Surrogate-model predictions

ML-estimated r2SCAN+rVV10 gives P21/m TaSe3(001) on Pm-3m NbRh3(111) an interfacial work of separation of 2.2 J/m2.
ML-estimated r2SCAN+rVV10 predicts that TiAlN$_2$(001) (P4/mmm) [rock salt (100)] on a Fe(111) (Im$\bar{3}$m) substrate has an interfacial work of separation of 3.2 J/m2.
ML-estimated r2SCAN+rVV10 predicts that RbCl(110) (Fm$\bar{3}$m) on a FeBO$_3$(10$\bar{1}$1) (R$\bar{3}$c) substrate has an interfacial work of separation of 0.5 J/m2.
ML-estimated r2SCAN+rVV10 predicts that SrHg(110) (Pm$\bar{3}$m) on a Sr$_2$NBr(10$\bar{1}$4) (R$\bar{3}$m) substrate (remark: this method failed a lab check: work of separation) has an interfacial work of separation of 0.6 J/m2.
ML-estimated r2SCAN+rVV10 predicts that Sn(110) (I4$_1$/amd) on a NbB$_2$(0001) (P6/mmm) substrate has an interfacial work of separation of 3.4 J/m2.
ML-estimated r2SCAN+rVV10 gives LaMg$_3$(110) (Fm$\bar{3}$m) on a W(110) (Im$\bar{3}$m) substrate an interfacial work of separation of 3 J/m2.
ML-estimated r2SCAN+rVV10 gives Fm-3m LiCl(100) on Fm-3m CdO(100) an interfacial work of separation of 0.5 J/m2.
ML-estimated r2SCAN+rVV10 gives V$_3$Ge(100) (Pm$\bar{3}$n) on a NbSb$_2$(10$\bar{1}$) (C2/m) substrate an interfacial work of separation of 2.3 J/m2.
ML-estimated r2SCAN+rVV10 predicts that the AlF$_3$(10$\bar{1}$0)–Co(0001) interface (remark: this method failed a lab check: a work of adhesion's change between two substrates) has an interfacial work of separation of 0.7 J/m2.
ML-estimated r2SCAN+rVV10 gives CsAu(110) (Pm$\bar{3}$m) on a CuInS$_2$(101) (I$\bar{4}$2d) substrate an interfacial work of separation of 0.9 J/m2.
ML-estimated r2SCAN+rVV10 predicts that Pd$_3$S(001) (Cmcm) on a TiIr$_3$(110) (Pm$\bar{3}$m) substrate has an interfacial work of separation of 3.7 J/m2.
ML-estimated r2SCAN+rVV10 predicts that ZrTe$_3$(001) (P2$_1$/m) on a Si(100) (Fd$\bar{3}$m) substrate (remark: this method failed a lab check: work of separation) has an interfacial work of separation of 1 J/m2.
ML-estimated r2SCAN+rVV10 predicts that Immm LiC(011) on P-3m1 Sm2O2Se(01-11) has an interfacial work of separation of 0.6 J/m2.
ML-estimated r2SCAN+rVV10 predicts that the MgCO$_3$(10$\bar{1}$4)–RuAl(110) interface (remark: this method failed a lab check: a work of adhesion's change between two substrates) has an interfacial work of separation of 0.6 J/m2.
ML-estimated r2SCAN+rVV10 gives Pm-3m YMg(100) on F-43m SiGe(110) (remark: this method failed a lab check: work of separation) an interfacial work of separation of 2.9 J/m2.
ML-estimated r2SCAN+rVV10 gives ZrRu(100) (Pm$\bar{3}$m) on a ThOTe(001) (P4/nmm) substrate (remark: this method failed a lab check: work of separation) an interfacial work of separation of 1.7 J/m2.
ML-estimated r2SCAN+rVV10 gives YGa$_2$(10$\bar{1}$1) (P6/mmm) on a Sn$_2$S$_3$(001) (Pnma) substrate (remark: this method failed a lab check: work of separation) an interfacial work of separation of 1.2 J/m2.
ML-estimated r2SCAN+rVV10 predicts that Fm-3m VN(100) on Im-3m V(111) has an interfacial work of separation of 3.9 J/m2.
ML-estimated r2SCAN+rVV10 predicts that TaN(100) (Fm$\bar{3}$m) on a NaTlO$_2$(10$\bar{1}$4) (R$\bar{3}$m) substrate (remark: this method failed a lab check: work of separation) has an interfacial work of separation of 2.9 J/m2.
ML-estimated r2SCAN+rVV10 predicts that the YOF(0001)–K(110) interface (remark: this method failed a lab check: a work of adhesion's change between two substrates) has an interfacial work of separation of 0.4 J/m2.
ML-estimated r2SCAN+rVV10 gives ZrCoBi(110) (F$\bar{4}$3m) on a RbNdSe$_2$(10$\bar{1}$4) (R$\bar{3}$m) substrate an interfacial work of separation of 0.9 J/m2.
ML-estimated r2SCAN+rVV10 gives Ga$_2$O$_3$(10$\bar{1}$1) (R$\bar{3}$c) on a Ca$_2$Ge(001) (Pnma) substrate an interfacial work of separation of 2.1 J/m2.
ML-estimated r2SCAN+rVV10 predicts that P63/mmc Sr(0001) on Fd-3m LiGa(111) has an interfacial work of separation of 1.1 J/m2.
ML-estimated r2SCAN+rVV10 predicts that PtIn$_2$(111) (Fm$\bar{3}$m) on a Co$_2$AlSi$_2$(0001) (P$\bar{3}$m1) substrate has an interfacial work of separation of 1.7 J/m2.